# Neural-network predictions for materials that may not exist (not calculations)

Q: What does ML-HSE06 hybrid DFT give for trigonal HfSb2O6 (P-3m1, No. 164)?
A: The electronic dielectric constant is 4.33.

Task: estimate the ML-HSE06 hybrid DFT result for Ca2Cr3Ag9F22 (P-1).
Answer: electronic dielectric constant 2.72

Task: estimate the ML-r2SCAN meta-GGA result for monoclinic BiSbO2S (C2/m, No. 12).
Answer: ε_∞ (r2SCAN) 7.62

Q: What does ML-r2SCAN and r2SCAN+rVV10 give for orthorhombic Rb2P3 (Fmmm, No. 69)?
A: The electronic dielectric constant is 4.66.

Q: What does ML-HSE06 hybrid DFT give for orthorhombic Pt2NiZnS6 (Cmmm, No. 65)?
A: The electronic dielectric constant is 11.4.

Q: What does ML-HSE06, on the structure from r2SCAN+U give for SrTiO3 (P-1)?
A: The electronic dielectric constant is 3.16.

Task: estimate the ML-HSE06 hybrid DFT result for orthorhombic Nb2Hf3Sr4O15 (Imm2, No. 44).
Answer: electronic dielectric constant 4.15

Task: estimate the ML-r2SCAN meta-GGA result for rhombohedral InLi3O3 (R-3c, No. 167).
Answer: electronic dielectric constant 3.41

Q: What does ML-HSE06 hybrid DFT give for monoclinic Tc2La5O12 (Cm, No. 8)?
A: The electronic dielectric constant is 4.93.

Q: What does ML-r2SCAN meta-GGA give for hexagonal Li3Y3B4O12 (P6_3mc, No. 186)?
A: The electronic dielectric constant is 2.91.

Task: estimate the ML-r2SCAN meta-GGA result for triclinic V4CaBaBN9 (P-1, No. 2).
Answer: electronic dielectric constant 7.13

Task: estimate the ML-r2SCAN meta-GGA result for triclinic FeB3S3O3 (P-1, No. 2).
Answer: ε_∞ (r2SCAN) 5.49